At the ML-r²SCAN+rVV10 with HSE06 band edges level, C on P's site in AgP15 in P-1 (in the growth that favours it most) (remark: further charges may be stable) shows a defect formation energy at mid-gap of 1.96 eV.
According to ML-r²SCAN, Ca9Hf6O31Pb3Ti3 in C2 has an average electron effective mass of 2.9 m_e.
At the ML-r²SCAN with HSE06's shift level, La2O3-TiO2-GeO2 glass (31.6 mol% La2O3 and 13.2 mol% GeO2, balance TiO2) (remark: a learned potential made the glass; this method failed a lab check) shows a predicted Tauc bandgap Eg of 4.59 eV.
According to ML-HSE, C4H6ILiN2 in Pca21 has an ε_inf of 2.55.
At the ML-r²SCAN+rVV10 level, As10B6Cs13Nb2 in P-1 shows a K0 of 14.7 GPa.
According to ML-r²SCAN, As6Au18Bi4Ru2Y3 in P4/mmm has a shear modulus of 22.9 GPa.
At the ML-r²SCAN level, the (1 0 0) surface plane of ordered Li2Ge0.5Si0.5O3 in Pmn21 shows an ionization potential (IP) of 6.24 eV.
At the ML-r²SCAN level, LiInSiO4 in R3 shows a shear modulus of 31.6 GPa.
At the ML-r²SCAN level, Ba2CO4 in Pnma shows a mh of 4.0 m_e.
According to ML-r²SCAN+rVV10 with HSE06 band edges, the TaC (100)/ML HfSe2 contact (remark: this method failed a lab check) has an n-type barrier height of 0.19 eV.
According to ML-r²SCAN+rVV10, SiO2-Y2O3-TiO2-La2O3 glass (20.6 mol% TiO2, 12.1 mol% Y2O3 and 9.1 mol% La2O3, balance SiO2) (remark: a learned potential made the glass) has a density (d) of 3.93 g/cm3.
According to ML-r²SCAN, GeO2/Al2O3-doped SiO2 glass (7.4 mol% GeO2 and 6.4 mol% Al2O3) (remark: a learned potential made the glass) has a low-frequency dielectric constant of 4.14.
At the ML-r²SCAN+rVV10 level, a Nb2O5 (100) (C2/c)/Ba2OTe (001) (P4/nmm) stack (remark: this method failed a lab check) shows an interface separation energy of 0.60 J/m^2.
According to ML-r²SCAN, BBr9P4S3Se6 in P1 has an optical dielectric constant calculated with r2SCAN of 4.27.
According to ML-r²SCAN, the (1 0 0) surface plane of Ni4P2U in P42/mnm has a vacuum work function of 3.77 eV.
At the ML-HSE06+SOC level, an In0.4375Ga0.5625As0.0625P0.9375/AlP heterostructure on a (001) AlP substrate (remark: this method failed a lab check) shows an Ev(In0.4375Ga0.5625As0.0625P0.9375) - Ev(AlP) of 0.82 eV.
According to an ML model of a dielectric-dependent hybrid+SOC, a CaTiO3/BiAl0.5Ga0.5O3 heterostructure on a (001) NdScO3 substrate (remark: this method failed a lab check) has an Ev(CaTiO3) - Ev(BiAl0.5Ga0.5O3) of -0.58 eV.
At the ML-r²SCAN level, As5Ho2Ti6Yb in C2/m shows an ωp of 1.71 eV.
At the ML-r²SCAN level, Mo3N9Zr8 in Pbam shows a K0 of 265 GPa.
According to ML-r²SCAN with HSE06 band edges, a Pt2Ge/diamond (111) Schottky junction (remark: this method failed a lab check) has an n-type barrier height of 4.35 eV.
At the ML-r²SCAN level, a pair of Rh_F and F_Rh antisite defects in Cu6F12Rh in R-3 (charge: 0) shows an E_f (close antisite pair) of 3.03 eV.
At the ML-r²SCAN level, Mg4PdSc3 in I4/mmm shows a shear modulus of 27.6 GPa.
At the ML-r²SCAN level, Li2AuTl in F-43m shows a predicted energy gap of 0.00 eV.
According to ML-r²SCAN+rVV10, amorphous Si77H11N7C5 at 2.339 g/cm³ (remark: a learned potential made the glass) has a formation energy of 0.12 eV/atom.
At the ML-r²SCAN+rVV10 level, C20H17NO2 in P1 (calculated at 300 K) shows an isotopically pure lattice thermal conductivity of 1.55 W/m·K.
At the ML-r²SCAN level, FeLa2Sn4 in Amm2 shows an intrinsic resistivity at 300 K of 104 μΩ·cm.
At the ML-r²SCAN level, the (1 1 3) surface plane of AuMnZr2 in P4/mmm shows a r²SCAN adsorption energy of F of -2.63 eV.
According to ML-HSE, AgCo2O4 in I41/amd has a predicted energy gap of 0.87 eV.
According to ML-r²SCAN+rVV10 with HSE06 band edges, P-3m1 MgBr2(0001) on I4/mmm Bi2O2Se(101) has an Ev(MgBr2) - Ev(Bi2O2Se) of -3.25 eV.
At the ML-r²SCAN level, the (10-11) surface plane of CSiV2 in P63/mmc shows a vacuum work function of 4.16 eV.
According to ML-r²SCAN+D4, the (1 1 0) surface plane of Ba2S3Sc3Se9Y3 in P-1 has an ionization potential (IP) of 5.44 eV.
At the ML model of a dielectric-dependent hybrid+SOC level, a BaTiO3/K0.5Na0.5SbO3 heterostructure on a (001) La0.5Bi0.5ScO3 substrate (remark: this method failed a lab check) shows an Ev(BaTiO3) - Ev(K0.5Na0.5SbO3) of 0.68 eV.